A fitted model's guesses for real and hypothetical materials.

[ML-r2SCAN+U] Mn3CrSn2(PO4)6 (P1): VB1–VB2 splitting in the spin channel of the VBM = 0.129 eV
[ML-r2SCAN+rVV10] C26H24CuF2P4O8 (P-1): VB1–VB2 splitting in the spin channel of the VBM = 0.409 eV
[ML-r2SCAN+U] CrSbSiO6 (P-31c): VB1–VB2 splitting in the spin channel of the VBM = 0.007 eV
[ML-DFT-r2SCAN] Ca2Fe3O3Se2 (Pbam): VB1–VB2 splitting in the spin channel of the VBM = 0.000 eV
[ML-r2SCAN+U] Rb3Li2UCl9 (R-3m): VB1–VB2 splitting in the spin channel of the VBM = 0.056 eV
[ML-r2SCAN+U] K5MnCl8 (Cmmm): VB1–VB2 splitting in the spin channel of the VBM = 0.621 eV
[ML-r2SCAN+U] Nb2VO5 (P21): VB1–VB2 splitting in the spin channel of the VBM = 0.037 eV
[ML-r2SCAN+rVV10] Li4ScPu3S8 (R-3m): VB1–VB2 splitting in the spin channel of the VBM = 0.016 eV
[ML-DFT-r2SCAN] CaCuF4 (I41/a): VB1–VB2 splitting in the spin channel of the VBM = 0.007 eV
[ML-r2SCAN+rVV10] Ba14H12CoN4O5 (C2/m): VB1–VB2 splitting in the spin channel of the VBM = 0.028 eV
[ML-r2SCAN+rVV10] K2Li2USe4 (C2/m): VB1–VB2 splitting in the spin channel of the VBM = 0.234 eV
[ML-r2SCAN+U] V7Sb3O24 (P1): VB1–VB2 splitting in the spin channel of the VBM = 0.060 eV
[ML-DFT-r2SCAN] SrMg2Cu2F14 (P312): VB1–VB2 splitting in the spin channel of the VBM = 0.010 eV
[ML-r2SCAN+U+rVV10] Rb2AgVCl6 (C2/c): VB1–VB2 splitting in the spin channel of the VBM = 0.013 eV
[ML-DFT-r2SCAN] Ac3MnAlSe7 (P63): VB1–VB2 splitting in the spin channel of the VBM = 0.003 eV
[ML-r2SCAN+U] CaCoCr2O8 (C2/m): VB1–VB2 splitting in the spin channel of the VBM = 0.196 eV
[ML-r2SCAN+rVV10] C14H12FeN4O4 (P-4): VB1–VB2 splitting in the spin channel of the VBM = 0.085 eV
[ML-DFT-r2SCAN] EuCaF4 (Cmcm): VB1–VB2 splitting in the spin channel of the VBM = 0.003 eV
[ML-r2SCAN+U+rVV10] TaVCl6 (P-31m): VB1–VB2 splitting in the spin channel of the VBM = 0.266 eV
[ML-r2SCAN+U] VFe(ZrO4)2 (I-4m2): VB1–VB2 splitting in the spin channel of the VBM = 0.093 eV
[ML-r2SCAN+U] Ca2CoNbO6 (P21/m): VB1–VB2 splitting in the spin channel of the VBM = 0.001 eV
[ML-r2SCAN+U] MnTaF6 (R-3): VB1–VB2 splitting in the spin channel of the VBM = 1.427 eV
[ML-r2SCAN+U] Cr2Mo6O15 (P-1): VB1–VB2 splitting in the spin channel of the VBM = 0.089 eV
[ML-r2SCAN+rVV10] Cs2HfUS6 (Fm-3m): VB1–VB2 splitting in the spin channel of the VBM = 0.000 eV
[ML-r2SCAN+U] CaV(HAsO4)2 (C2/c): VB1–VB2 splitting in the spin channel of the VBM = 0.012 eV
[ML-r2SCAN+U+rVV10] CeCrIrBr9 (P-6m2): VB1–VB2 splitting in the spin channel of the VBM = 0.012 eV
[ML-r2SCAN+rVV10] C9H13Br2CoNS2 (P-1): VB1–VB2 splitting in the spin channel of the VBM = 0.055 eV
[ML-r2SCAN+U] GeV2O6 (C2/c): VB1–VB2 splitting in the spin channel of the VBM = 0.024 eV
[ML-DFT-r2SCAN] GdWO5 (P21/c): VB1–VB2 splitting in the spin channel of the VBM = 0.000 eV
[ML-r2SCAN+U] Mn5CrFeMoO14 (P1): VB1–VB2 splitting in the spin channel of the VBM = 0.283 eV
[ML-DFT-r2SCAN] CaNd2PuO6 (R3): VB1–VB2 splitting in the spin channel of the VBM = 0.036 eV
[ML-r2SCAN+U] Co7Sb2O12 (C2): VB1–VB2 splitting in the spin channel of the VBM = 0.015 eV